Machine-learning estimates, not calculations

Formula & Space group & System & Theory & Remark & Result \\
\hline
monoclinic HfO2 & P21/c & interstitial K atom directly beside As on the Hf sublattice & surrogate HSE06 & - & binding energy of the complex formed via As_Hf(+1) + K_i(+1) → As_Hf–K_i(+2) 0.29 eV \\
alpha-Al2O3 & R-3c & Cl_O-Cu_i complex & ML-HSE06 & shallow levels aren't counted & ε(+2/0) above the valence band maximum 6.59 eV \\